Within ML-r2SCAN with HSE06's shift, amorphous (ZnO)0.726(In2O3)0.204(Al2O3)0.07 (remark: a learned potential made the glass; this method failed a lab check) is found to have a refractive index n at λ = 633 nm of 2.054.
amorphous ZrO2–SiO2–SrO (76 mol% ZrO2, 17 mol% SiO2, 7 mol% SrO) was studied in ML-r2SCAN with HSE06's shift (remark: a learned potential made the glass; this method failed a lab check), where its refractive index n at λ = 633 nm equals 2.045.
amorphous (SnO2)0.547(In2O3)0.163(SiO2)0.209(HfO2)0.081 was studied in ML-r2SCAN with HSE06's shift (remark: a learned potential made the glass; this method failed a lab check), where its refractive index n at λ = 633 nm equals 1.968.
Within ML-r2SCAN with HSE06's shift, amorphous Y2O3–Nb2O5–Al2O3 (84 mol% Y2O3, 13 mol% Nb2O5, 3 mol% Al2O3) (remark: a learned potential made the glass; this method failed a lab check) is found to have a refractive index n at λ = 633 nm of 2.023.
amorphous (SnO2)0.701(In2O3)0.195(Al2O3)0.104 was studied in ML-r2SCAN with HSE06's shift (remark: a learned potential made the glass; this method failed a lab check), where its refractive index n at λ = 633 nm equals 2.032.
Within ML-r2SCAN with HSE06's shift, amorphous Si69Ba31 oxynitride with 33% N (remark: a learned potential made the glass; this method failed a lab check) is found to have a refractive index n at λ = 633 nm of 1.754.
amorphous Si46Al29B25 oxynitride with 36% N was studied in ML-r2SCAN with HSE06's shift (remark: a learned potential made the glass; this method failed a lab check), where its refractive index n at λ = 633 nm equals 1.707.
amorphous Si67C33 oxynitride with 16% N was studied in ML-r2SCAN with HSE06's shift (remark: a learned potential made the glass; this method failed a lab check), where its refractive index n at λ = 633 nm equals 1.570.
Within ML-r2SCAN with HSE06's shift, amorphous Sc56P23Ca21 oxide (remark: a learned potential made the glass; this method failed a lab check) is found to have a refractive index n at λ = 633 nm of 1.866.
amorphous Ge0.91Mg0.09O0.76N0.76 was studied in ML-r2SCAN with HSE06's shift (remark: a learned potential made the glass; this method failed a lab check), where its refractive index n at λ = 633 nm equals 2.032.
Within ML-r2SCAN with HSE06's shift, amorphous (Nb2O5)0.399(GeO2)0.601 (remark: a learned potential made the glass; this method failed a lab check) is found to have a refractive index n at λ = 633 nm of 1.921.
Within ML-r2SCAN with HSE06's shift, amorphous Si55La45 oxynitride with 36% N (remark: a learned potential made the glass; this method failed a lab check) is found to have a refractive index n at λ = 633 nm of 1.991.
Within ML-r2SCAN with HSE06's shift, amorphous Ti0.63Si0.37O1.66N0.23 (remark: a learned potential made the glass; this method failed a lab check) is found to have a refractive index n at λ = 633 nm of 2.104.
amorphous (Nb2O5)0.402(BaO)0.425(La2O3)0.173 was studied in ML-r2SCAN with HSE06's shift (remark: a learned potential made the glass; this method failed a lab check), where its refractive index n at λ = 633 nm equals 1.990.
Within ML-r2SCAN with HSE06's shift, amorphous Ti36Si34Ba20La10 oxide (remark: a learned potential made the glass; this method failed a lab check) is found to have a refractive index n at λ = 633 nm of 1.880.
amorphous (SiO2)0.605(BaO)0.216(La2O3)0.081(ZrO2)0.097 was studied in ML-r2SCAN with HSE06's shift (remark: a learned potential made the glass; this method failed a lab check), where its refractive index n at λ = 633 nm equals 1.710.
Within ML-r2SCAN with HSE06's shift, amorphous In76Hf24 oxide (remark: a learned potential made the glass; this method failed a lab check) is found to have a refractive index n at λ = 633 nm of 2.095.
amorphous W91Bi9 oxide was studied in ML-r2SCAN with HSE06's shift (remark: a learned potential made the glass; this method failed a lab check), where its refractive index n at λ = 633 nm equals 1.939.
amorphous Ta76Si12Al12 oxide was studied in ML-r2SCAN with HSE06's shift (remark: a learned potential made the glass; this method failed a lab check), where its refractive index n at λ = 633 nm equals 1.967.
Within ML-r2SCAN with HSE06's shift, amorphous (Bi2O3)0.362(Nb2O5)0.213(ZnO)0.425 (remark: a learned potential made the glass; this method failed a lab check) is found to have a refractive index n at λ = 633 nm of 2.277.
Within ML-r2SCAN with HSE06's shift, amorphous Ni82Zr18 oxynitride with 76% N (remark: a learned potential made the glass; this method failed a lab check) is found to have a refractive index n at λ = 633 nm of 2.365.
Within ML-r2SCAN with HSE06's shift, amorphous Al0.73Zr0.16K0.11O1.02N0.3 (remark: a learned potential made the glass; this method failed a lab check) is found to have a refractive index n at λ = 633 nm of 1.849.
amorphous (SiO2)0.57(P2O5)0.212(BaO)0.218 was studied in ML-r2SCAN with HSE06's shift (remark: a learned potential made the glass; this method failed a lab check), where its refractive index n at λ = 633 nm equals 1.545.
Within ML-r2SCAN with HSE06's shift, amorphous (In2O3)0.504(SnO2)0.361(SiO2)0.135 (remark: a learned potential made the glass; this method failed a lab check) is found to have a refractive index n at λ = 633 nm of 2.052.
Within ML-r2SCAN with HSE06's shift, amorphous B39H36N25 (density 2.031 g/cm³) (remark: a learned potential made the glass; this method failed a lab check) is found to have a refractive index n at λ = 633 nm of 2.133.
Within ML-r2SCAN with HSE06's shift, amorphous Si0.5B0.25Ca0.25O1.26N0.24 (remark: a learned potential made the glass; this method failed a lab check) is found to have a refractive index n at λ = 633 nm of 1.631.
Within ML-r2SCAN with HSE06's shift, amorphous (ZnO)0.62(SnO2)0.15(GeO2)0.14(HfO2)0.09 (remark: a learned potential made the glass; this method failed a lab check) is found to have a refractive index n at λ = 633 nm of 1.991.
Within ML-r2SCAN with HSE06's shift, amorphous (Lu2O3)0.607(Nb2O5)0.179(SiO2)0.214 (remark: a learned potential made the glass; this method failed a lab check) is found to have a refractive index n at λ = 633 nm of 1.987.
amorphous Y67Na24P9 oxide was studied in ML-r2SCAN with HSE06's shift (remark: a learned potential made the glass; this method failed a lab check), where its refractive index n at λ = 633 nm equals 1.869.
amorphous (In2O3)0.343(HfO2)0.571(Ga2O3)0.086 was studied in ML-r2SCAN with HSE06's shift (remark: a learned potential made the glass; this method failed a lab check), where its refractive index n at λ = 633 nm equals 2.054.
amorphous Si0.79Y0.12Al0.09O1.73N0.11 was studied in ML-r2SCAN with HSE06's shift (remark: a learned potential made the glass; this method failed a lab check), where its refractive index n at λ = 633 nm equals 1.581.
amorphous (SiO2)0.46(ZnO)0.26(GeO2)0.15(TiO2)0.13 was studied in ML-r2SCAN with HSE06's shift (remark: a learned potential made the glass; this method failed a lab check), where its refractive index n at λ = 633 nm equals 1.689.